Machine-learning estimates, not calculations

compound & functional & remark & work of separation [J/m2] \\
\hline
NbSb$_2$(20-1)/InBr(010) & surrogate r²SCAN+rVV10 & this method failed a lab check: work of separation & 0.54 \\
Pd$_3$B(001)/ZrSi$_2$(021) & surrogate r²SCAN+rVV10 & - & 3.09 \\
CoPt(001)/Cu$_3$Au(111) & surrogate r²SCAN+rVV10 & - & 3.4 \\
Pm-3m Sc3InN(100) on P4/mmm NbRu(101) & surrogate r²SCAN+rVV10 & - & 3.68 \\